SiPa2O7 in R-3m was studied in ML-DFT-r2SCAN, where its electron band mass equals 15 mₑ.

yttrium disulfide in R3m was studied in ML-r²SCAN+rVV10, where its electron band mass equals 0.6 mₑ.

BNO4 in P21/c was studied in ML-r²SCAN+rVV10, where its electron band mass equals 7 mₑ.

Within ML-DFT-r2SCAN, Mg13Al2O16 in Cmce is found to have an electron band mass of 0.4 mₑ.

Rb2LaPa2B3O12 in C2 was studied in ML-r²SCAN+rVV10, where its electron band mass equals 40 mₑ.

Sr3Sc2ZrO9 in C2 was studied in ML-r²SCAN+U, where its electron band mass equals 1.6 mₑ.

potassium hexafluoroplatinate in P6_3/mmc was studied in ML-r²SCAN+U, where its electron band mass equals 4 mₑ.

Within ML-r²SCAN+U, Ni3TeO6 in R-3 is found to have an electron band mass of 0.4 mₑ.

Within ML-DFT-r2SCAN, ZnIn2GeN4 in I-42m is found to have an electron band mass of 0.11 mₑ.

Within ML-r²SCAN+rVV10, KNaSn2Sb2 in P3m1 is found to have an electron band mass of 0.25 mₑ.

Within ML-DFT-r2SCAN, Ba2La5TaAl2O15 in P2_1 is found to have an electron band mass of 4 mₑ.

CaAl4ON4 in R3m was studied in ML-DFT-r2SCAN, where its electron band mass equals 0.4 mₑ.

Within ML-DFT-r2SCAN, GeRuTe in P2_1/c is found to have an electron band mass of 0.8 mₑ.

Within ML-DFT-r2SCAN, Ba2Sr3CaZr2O10 in Cc is found to have an electron band mass of 1.0 mₑ.

Within ML-r²SCAN+rVV10, AsSe2 in P1 is found to have an electron band mass of 0.5 mₑ.

C6H8Pd4Zn in Aem2 was studied in ML-r²SCAN+rVV10, where its electron band mass equals 0.8 mₑ.

RbLiCu2Cl4 in I222 was studied in ML-r²SCAN+rVV10, where its electron band mass equals 0.6 mₑ.

Within ML-DFT-r2SCAN, sodium lanthanum yttrium sulfide (Na3La2YS6) in C2/m is found to have an electron band mass of 0.7 mₑ.

calcium lutetium aluminum oxide (Ca3LuAl5O12) in P-1 was studied in ML-DFT-r2SCAN, where its electron band mass equals 0.5 mₑ.

Within ML-HSE06 with spin-orbit coupling where it matters, over all directions, Ba2Sc3Al3Hg3N6O15 in Cmc2_1 is found to have an electron band mass of 1.0 mₑ.

Within ML-r²SCAN+U, Na4Li2Pu2Zn3O10 in C2/m is found to have an electron band mass of 12 mₑ.

Within ML-DFT-r2SCAN, KRbCdSn in P21/m is found to have an electron band mass of 0.6 mₑ.

Within ML-DFT-r2SCAN, CoI2·2H2O in C2/c is found to have an electron band mass of 17 mₑ.

strontium silver indium fluoride (SrAgInF6) in P4_2nm was studied in ML-DFT-r2SCAN, where its electron band mass equals 0.6 mₑ.

NaBa4Ga2B8O18Br3 in P4_2nm was studied in ML-DFT-r2SCAN, where its electron band mass equals 0.6 mₑ.

Within ML-r²SCAN+rVV10, Cs16InBi3Sb4Cl48 in C2 is found to have an electron band mass of 2.7 mₑ.

Within ML-r²SCAN+rVV10, C14H14F3NO2 in P-1 is found to have an electron band mass of 8 mₑ.

BeInPO4 in Pna2_1 was studied in ML-DFT-r2SCAN, where its electron band mass equals 0.8 mₑ.

C22H10Ge4 in P-1 was studied in ML-r²SCAN+rVV10, where its electron band mass equals 1.3 mₑ.

barium tin arsenide (BaSn2As2) in Fdd2 was studied in ML-r²SCAN+rVV10, where its electron band mass equals 0.4 mₑ.

rubidium yttrium bismuth oxide (Rb4Y3BiO8) in R-3m was studied in ML-r²SCAN+rVV10, where its electron band mass equals 1.0 mₑ.

Within ML-r²SCAN+U, SeFeO3 in C2/c is found to have an electron band mass of 4 mₑ.